# Learned estimates of DFT results (not calculations)

Formula	Method	Remark	Young's modulus [GPa]
amorphous Zn53S35W12 oxide	ML-r²SCAN+rVV10	a learned potential made the glass	52.1